Estimates, from a fitted model

# ML-estimated band-gap energy [eV]; ML-estimated Debye temperature [K]
K2Ag0.94Na0.06I3 | 3.76, 125
La7Sm6Co2Bi3O26 | 2.16, 356
Ca2HgZnSe4 | 2.02, 208
Sc3Sn5N9O | 2.18, 530
Ru0.1Os0.9S2 (Pa-3) | 1.78, 446
Ge0.4Sn0.6S | 1.32, 233
La5Sm3O12 | 4.99, 364
trigonal Zn2.85Ba0.15Sb2 (P-3m1) | 0.28, 203
orthorhombic K2NiS2 (Ibam) | 1.72, 235
cubic Sm0.7Lu0.3N (Fm-3m) | 1.37, 441
NdP13 | 0.90, 352
orthorhombic Lu2CaTe4 (Pnma) | 1.48, 182
In1.9Cu0.05S2.95 | 2.04, 249
EuS0.96O0.04 | 1.65, 272
Ba4InGeHN2 | 0.53, 197
Ag0.02Cu0.98InTe2 | 0.97, 193